Compound, Space group, Functional, Result
Ba3Sr3In4Sb8, Pnnm, ML-r2SCAN+rVV10, shear sound velocity 2.0 km s⁻¹
Y3Zn, P63/mmc, ML-r²SCAN, hyperbolic bandwidth 0.00 eV
ZnMnCoO6, P-31c, ML-r2SCAN+U, T_D derived from the average phonon frequency 797 K
Nb2V3Si, P63/mmc, ML-r²SCAN, largest atomic magnetic moment 0.27 μB
Sr2CoMoO6, P21/c, ML-r2SCAN+U shifted to the HSE06 gap, ideal solar cell efficiency for a 0.5 μm thick absorber with direct absorption only 5 %
Na3Y2InO6, C2/m, ML-r²SCAN, cohesion energy 5.2 eV/atom
La2PtGa10, I4/mmm, ML-r²SCAN, −ε_1/ε_2 at 633 nm 0.1
Rh2Ir3S8, C2/m, ML-r²SCAN, ν 0.29